Machine-learning estimates, not calculations

zirconium oxide (ZrO2) in P42/nmc, vacancy-assisted diffusion of substitutional niobium on zirconium sites, tetragonal, -3 charge state
functional: ML-estimated HSE06
migration barrier: 3.48 eV

copper oxide (Cu2O) in Pn-3m, Ta(i) diffusion, cuprite, +3 charge state
functional: ML-estimated r2SCAN
migration barrier: 1.11 eV

scandium oxide (Sc2O3) in Ia-3, vacancy-assisted diffusion of substitutional lanthanum on scandium sites, bixbyite, -3 charge state
functional: ML-r2SCAN
migration barrier: 2.93 eV

hafnium oxide (HfO2) in P21/c, vacancy-assisted diffusion of substitutional nitrogen on oxygen sites, monoclinic, +1 charge state
functional: ML-r2SCAN
migration barrier: 2.25 eV

gallium arsenide (GaAs) in F-43m, Hf(i) diffusion, zinc-blende, +2 charge state
functional: estimated r2SCAN
migration barrier: 1.68 eV

InGaZnO4 in P2/m, As migration by the interstitial mechanism, ordered crystalline, charge -1
functional: ML-estimated r2SCAN
migration barrier: 0.89 eV

Si in Fd-3m, Ru(i) diffusion, diamond-cubic, +2 charge state
functional: surrogate r2SCAN
migration barrier: 1.27 eV

zinc selenide (ZnSe) in F-43m, vacancy-assisted diffusion of substitutional titanium on zinc sites, zinc-blende, neutral
functional: estimated r2SCAN
migration barrier: 1.55 eV

cadmium telluride (CdTe) in F-43m, vacancy-assisted diffusion of substitutional tungsten on cadmium sites, zinc-blende, +2 charge state
functional: surrogate r2SCAN
migration barrier: 1.75 eV

yttrium aluminum oxide (Y3Al5O12) in Ia-3d, Pd(i) diffusion, garnet, +2 charge state
functional: estimated r2SCAN
migration barrier: 0.9 eV

gallium oxide (Ga2O3) in C2/m, Se(i) diffusion, β-phase, +2 charge state
functional: estimated r2SCAN
migration barrier: 0.6 eV

lithium tantalum oxide (LiTaO3) in R3c, vacancy-assisted diffusion of substitutional sulfur on oxygen sites, rhombohedral, +2 charge state
functional: estimated r2SCAN
migration barrier: 2.1 eV

BAs in F-43m, Ta migration by the vacancy mechanism, zinc-blende, on B's site, paired with a vacancy of B, charge +2
functional: estimated r2SCAN
migration barrier: 3.96 eV

In2O3 in Ia-3, Ag migration by the interstitial mechanism, bixbyite, charge +2
functional: ML-estimated HSE06
migration barrier: 0.82 eV

C in Fd-3m, Cu(i) diffusion, diamond-cubic, -1 charge state
functional: surrogate r2SCAN
migration barrier: 1.61 eV

GaN in P63mc, Bi migration by the interstitial mechanism, wurtzite, charge +5
functional: ML-estimated r2SCAN
migration barrier: 2.07 eV